About these data: all values are estimated by a machine-learned model of the named method and are neither calculated nor measured. Some random noise has been added.

Density functional theory with ML-r2SCAN puts the best-site segregation energy (interface minus semiconductor interior) for an interface between NbGe2 and Ge(110) containing substitutional Mg on the Ge site (remark: an idealized interface) at about -2.0 eV.
Within the ML-r2SCAN approximation, the segregation energy (negative when the best interface site is more stable than a site inside the semiconductor) for an interstitial vanadium atom at the amorphous Ba0.8La0.2O1.1/Si(001) interface (remark: an idealized interface; a learned potential made the glass) takes the value -0.8 eV.
For the Cu interstitial taken up by the Al monovacancy in α-Al2O3, the pair binding energy (neutral charge states, negative if unbound) at the ML-HSE06 level of theory is about 10.2 eV.
The short answer is that the ML-HSE06 defect-defect binding energy for rutile TiO2 with a single Ni atom replacing Ti sitting right next to the Fe_i defect (remark: all defects neutral) is about 3.4 eV.
